# ML estimates

* C6H12N2O5S (space group #2): ML-r2SCAN+rVV10 formation energy -0.52 eV per atom